ML estimates for materials that may not exist (not first-principles results)

When amorphous B2Sr2O5 on monolayer MoTe2 is calculated with ML-r2SCAN with hybrid band edges (remark: a learned potential made the glass; this method failed a lab check), the electron barrier is 3.1 eV.
We ran ML-r2SCAN with hybrid band edges on an amorphous Ta$_{0.8}$Sc$_{0.2}$O$_{2.3}$ gate dielectric on 4H-SiC (remark: a learned potential made the glass; this method failed a lab check) and found that its electron barrier is 0.4 eV.
When amorphous Al0.6Ba0.4O1.3 on 4H-SiC is calculated with ML-r2SCAN with hybrid band edges (remark: a learned potential made the glass; this method failed a lab check), the electron barrier is 0.8 eV.
We ran ML-r2SCAN with hybrid band edges on an amorphous Ge$_{0.7}$Al$_{0.3}$O$_{1.85}$ gate dielectric on Si (remark: a learned potential made the glass; this method failed a lab check) and found that its electron barrier is 0.7 eV.
We ran ML-r2SCAN with hybrid band edges on amorphous Ca0.9Si0.1O1.1 on 4H-SiC (remark: a learned potential made the glass; this method failed a lab check) and found that its electron barrier is -0.2 eV.
We ran ML-r2SCAN with hybrid band edges on amorphous Al1O1.09N0.27 on InSb (remark: a learned potential made the glass; this method failed a lab check) and found that its electron barrier is 3.1 eV.
When an amorphous P$_{0.9}$Be$_{0.1}$O$_{2.35}$ gate dielectric on GaN is calculated with ML-r2SCAN with hybrid band edges (remark: a learned potential made the glass; this method failed a lab check), the electron barrier is 4.9 eV.
When amorphous Zn0.9Ti0.1O1.1 on Ge is calculated with ML-r2SCAN with hybrid band edges (remark: a learned potential made the glass; this method failed a lab check), the electron barrier is 0.4 eV.
When an amorphous B$_2$Ge$_2$O$_7$ gate dielectric on Ge is calculated with ML-r2SCAN with hybrid band edges (remark: a learned potential made the glass; this method failed a lab check), the electron barrier is 2.9 eV.
When an amorphous Hf$_{0.7}$Ta$_{0.3}$O$_{2.15}$ gate dielectric on GaAs is calculated with ML-r2SCAN with hybrid band edges (remark: a learned potential made the glass; this method failed a lab check), the electron barrier is 1.7 eV.
When amorphous Sr0.6Hf0.4O1.4 on monolayer MoS2 is calculated with ML-r2SCAN with hybrid band edges (remark: a learned potential made the glass; this method failed a lab check), the electron barrier is 3.5 eV.
We ran ML-r2SCAN with hybrid band edges on amorphous HfZrO4 on InAlAs2 (remark: a learned potential made the glass; this method failed a lab check) and found that its electron barrier is 1.6 eV.
We ran ML-r2SCAN with hybrid band edges on amorphous Be2Ga2O5 on InP (remark: a learned potential made the glass; this method failed a lab check) and found that its electron barrier is 1.7 eV.
When amorphous ZrO2 on SiGe is calculated with ML-r2SCAN with hybrid band edges, after melting in r2SCAN (remark: this method failed a lab check), the electron barrier is 1.5 eV.
We ran ML-r2SCAN with hybrid band edges on an amorphous SmNbO$_4$ gate dielectric on GaN (remark: a learned potential made the glass; this method failed a lab check; 4f levels left out) and found that its electron barrier is 1.2 eV.
We ran ML-r2SCAN with hybrid band edges on an amorphous Ba$_{0.7}$Nb$_{0.3}$O$_{1.45}$ gate dielectric on Si$_3$Ge (remark: a learned potential made the glass; this method failed a lab check) and found that its electron barrier is 1.4 eV.
We ran ML-r2SCAN with hybrid band edges on an amorphous Hf$_{0.7}$Ba$_{0.3}$O$_{1.7}$ gate dielectric on 4H-SiC (remark: a learned potential made the glass; this method failed a lab check) and found that its electron barrier is 0.6 eV.
We ran ML-r2SCAN with hybrid band edges on an amorphous Ti$_{0.8}$Dy$_{0.2}$O$_{1.38}$N$_{0.35}$ gate dielectric on GaN (remark: a learned potential made the glass; this method failed a lab check; 4f levels left out) and found that its electron barrier is 0.3 eV.
When amorphous Sc2Zr2O7 on Ge is calculated with ML-r2SCAN with hybrid band edges (remark: a learned potential made the glass; this method failed a lab check), the electron barrier is 2.4 eV.
We ran ML-r2SCAN with hybrid band edges on an amorphous Mg$_{0.5}$Lu$_{0.5}$O$_{0.91}$N$_{0.23}$ gate dielectric on GaN (remark: a learned potential made the glass; this method failed a lab check) and found that its electron barrier is 0.8 eV.
When amorphous Sc0.9Mg0.1O1.45 on monolayer MoTe2 is calculated with ML-r2SCAN with hybrid band edges (remark: a learned potential made the glass; this method failed a lab check), the electron barrier is 2.4 eV.
When an amorphous ScO$_{1.29}$N$_{0.14}$ gate dielectric on 4H-SiC is calculated with ML-r2SCAN with hybrid band edges (remark: a learned potential made the glass; this method failed a lab check), the electron barrier is 0.4 eV.
When an amorphous Hf$_{0.7}$P$_{0.3}$O$_{2.15}$ gate dielectric on 4H-SiC is calculated with ML-r2SCAN with hybrid band edges (remark: a learned potential made the glass; this method failed a lab check), the electron barrier is 1.8 eV.
We ran ML-r2SCAN with hybrid band edges on an amorphous Nb$_{0.8}$Ca$_{0.2}$O$_{2.2}$ gate dielectric on 4H-SiC (remark: a learned potential made the glass; this method failed a lab check) and found that its electron barrier is -0.2 eV.